ZrSiO4(100)/Cd(0001) interface
functional: ML-r²SCAN+rVV10
remark: this method failed a lab check
θc: 82 degrees

Sr2TiO4(001)/Ir(001) interface
functional: ML-r²SCAN+rVV10
remark: this method failed a lab check
θc: 125 degrees

MgWO4(010)/Ni(111) interface
functional: ML-r²SCAN+rVV10
remark: this method failed a lab check
θc: 130 degrees

rutile-type TiO2(100)/Pt3Sn(111) interface
functional: ML-r²SCAN+rVV10
remark: this method failed a lab check
θc: 134 degrees